Estimated by a model fitted to DFT

Ba$_{2}$Nb$_{5}$O$_{9}$(001) covered by ThIr$_{5}$(10$\bar{1}$0) by estimated r2SCAN+rVV10 => work of separation (WoS) 2.3 J/m^2
RuAs$_{2}$(101) covered by IrO$_{2}$(110) by estimated r2SCAN+rVV10 (remark: this method failed a lab check: work of separation) => work of separation (WoS) 2.48 J/m^2
Cu(001)/ZnAl$_{2}$O$_{4}$(001) by estimated r2SCAN+rVV10 (remark: this method failed a lab check: a work of adhesion's change between two substrates) => interfacial cleavage energy 0.99 J/m^2
Im-3m Nb(110) on R-3m Bi2Te3(0001) by estimated r2SCAN+rVV10 (remark: this method failed a lab check: work of separation) => work of separation (WoS) 2.11 J/m^2